Estimates, from a fitted model

Columns: ML-estimated total thermal conductivity [W/(m K)]; ML-estimated formation enthalpy [eV atom⁻¹]; ML-estimated polycrystalline Young's modulus [GPa]; ML-estimated bulk modulus [GPa]; ML-estimated hardness [gigapascals]
TlSe3 (P21/m, monoclinic) | 0.61 -0.15 24.7 19.9 0.59
SnF | 22.0 -1.65 36.6 30.5 1.6
NaP3Zn4 | 2.52 -0.39 71 53 3.5
Al1.92Fe0.08O3 | 14.8 -3.39 341 227 18
Li21LaBr10O7 | 1.44 -2.06 61 39.7 1.5
Sc0.4Yb1.6Si2O7 | 3.90 -3.50 193 155 11
LiMnBiSe2S2 | 0.84 -0.72 40.6 36.9 1.4
CdP | 2.34 -0.17 79 66 2.9